Machine-learning estimates, not calculations

| crystal | functional | remark | W_sep [J/m^2] |
|---|---|---|---|
| hexagonal PdTe (101̄0)/cubic NaCl (100) | ML-predicted r2SCAN+rVV10 | this method failed a lab check: work of separation | 0.19 |
| cubic YZn (110)/rhombohedral Ni₃C (011̄2) | ML-predicted r2SCAN+rVV10 | - | 3.77 |
| A15 W (110)/hexagonal MnSb (101̄0) | ML-predicted r2SCAN+rVV10 | - | 3.3 |
| body-centered cubic Mo (110)/orthorhombic Ge₂ON₂ (100) | ML-predicted r2SCAN+rVV10 | this method failed a lab check: work of separation | 3.38 |
| Pm-3m TmAu(110) on Pmc21 AlInN2(010) [wurtzite (10-10)] | ML-predicted r2SCAN+rVV10 | this method failed a lab check: work of separation | 2.66 |
| cubic K₂SnCl₆ (111)/cubic CaF₂ (111) | ML-predicted r2SCAN+rVV10 | - | 0.35 |
| Ag (111) on TiC (110) | ML-predicted r2SCAN+rVV10 | this method has passed no lab check, and failed one on pairs that react | 2.46 |
| D8m W₅Si₃ (110)/cubic Rb₂PtCl₆ (110) | ML-predicted r2SCAN+rVV10 | this method failed a lab check: work of separation | 1.12 |
| rhombohedral RbYS₂ (101̄1)/tetragonal La₂O₂Te (102) | ML-predicted r2SCAN+rVV10 | - | 0.55 |
| hexagonal NbB₂ (101̄1)/SnSe (100) (Pnma) | ML-predicted r2SCAN+rVV10 | this method failed a lab check: work of separation | 0.89 |
| hexagonal TiB₂ (0001)/tetragonal Zr₃Si (100) | ML-predicted r2SCAN+rVV10 | - | 5.15 |
| trigonal TiS₂ (0001)/tetragonal LaOCl (001) | ML-predicted r2SCAN+rVV10 | - | 0.26 |
| cubic VN (100)/hexagonal C (0001) | ML-predicted r2SCAN+rVV10 | - | 0.45 |
| Cu3Au-type VIr₃ (110)/orthorhombic Pd₃S (110) | ML-predicted r2SCAN+rVV10 | - | 4.25 |
| Al (001) on SrF₂ (111) | ML-predicted r2SCAN+rVV10 | this method failed a lab check: a work of adhesion's change between two substrates | 0.35 |
| Fm-3m YSb(100) on Pmn21 Cu2MgSiS4(010) | ML-predicted r2SCAN+rVV10 | this method failed a lab check: work of separation | 0.49 |